Estimates for ideal, clean interfaces

{"formula": "Pm-3n Mo3Ga(110) on R-3m HgIn(11-20)", "xc": "estimated r2SCAN+rVV10", "interface separation energy [J m-2]": 2.94}